Machine-learning estimates, not calculations

{"compound": "monoclinic MoO2 (010)/tetragonal CoF2 (101) junction", "method": "ML-estimated r2SCAN+rVV10", "remark": "this method failed a lab check: work of separation", "interfacial work of separation [J/m²]": 1.9}